Predictions of a model fitted to DFT.

Calculations on the SrHf0.25Ge0.75O3–NaTa0.5Sb0.5O3 heterointerface, pseudomorphic on BiScO3(001) with an ML model of a dielectric-dependent hybrid with spin–orbit coupling (remark: this method failed a lab check) yield a ΔEc (NaTa0.5Sb0.5O3 relative to SrHf0.25Ge0.75O3) of 0.09 eV.

Calculations on the β-Al0.25In0.25Ga1.5O3–β-Al0.75In0.5Ga0.75O3 heterointerface, pseudomorphic on β-Al1.25Ga0.75O3(010) with an ML model of a dielectric-dependent hybrid with spin–orbit coupling (remark: this method failed a lab check) yield a ΔEc (β-Al0.75In0.5Ga0.75O3 relative to β-Al0.25In0.25Ga1.5O3) of -0.08 eV.

Calculations on the BaHf0.75Ti0.25O3–Sr0.5Pb0.5Sn0.75Ti0.25O3 heterointerface, pseudomorphic on KNb0.5Sb0.5O3(001) with an ML model of a dielectric-dependent hybrid with spin–orbit coupling (remark: this method failed a lab check) yield a ΔEc (Sr0.5Pb0.5Sn0.75Ti0.25O3 relative to BaHf0.75Ti0.25O3) of 0.32 eV.

With an ML model of a dielectric-dependent hybrid with spin–orbit coupling, we obtain for the BiScO3–La0.5Bi0.5ScO3 heterointerface, pseudomorphic on LSAT(001) (remark: this method failed a lab check) a ΔEc (La0.5Bi0.5ScO3 relative to BiScO3) of 0.10 eV.

With an ML model of a dielectric-dependent hybrid with spin–orbit coupling, we obtain for the β-AlGaO3–β-Al0.5In0.5GaO3 heterointerface, pseudomorphic on β-Al0.75In0.25GaO3(001) (remark: this method failed a lab check) a ΔEc (β-Al0.5In0.5GaO3 relative to β-AlGaO3) of -0.92 eV.

Calculations on the AgNbO3–KTa0.25Nb0.75O3 heterointerface, pseudomorphic on Ba0.5Sr0.5Sn0.25Ge0.75O3(001) with an ML model of a dielectric-dependent hybrid with spin–orbit coupling (remark: this method failed a lab check) yield a ΔEc (KTa0.25Nb0.75O3 relative to AgNbO3) of 0.02 eV.

With an ML model of a dielectric-dependent hybrid with spin–orbit coupling, we obtain for the BiGaO3–KNbO3 heterointerface, pseudomorphic on Sr0.5Pb0.5SnO3(001) (remark: this method failed a lab check) a ΔEc (KNbO3 relative to BiGaO3) of -0.65 eV.

With an ML model of a dielectric-dependent hybrid with spin–orbit coupling, we obtain for Ca0.5Pb0.5Zr0.75Sn0.25O3/LaScO3 on PrScO3(001) (remark: this method failed a lab check) a ΔEc (LaScO3 relative to Ca0.5Pb0.5Zr0.75Sn0.25O3) of 0.81 eV.